At the ML-r2SCAN+rVV10 with HSE06 band edges level, a substitutional B impurity at the Ge site in germanium(II) telluride (GeTe) (space group R3m, #160) (remark: further charges may be stable) shows a (-1/0) level's depth below the conduction band minimum of 0.60 eV.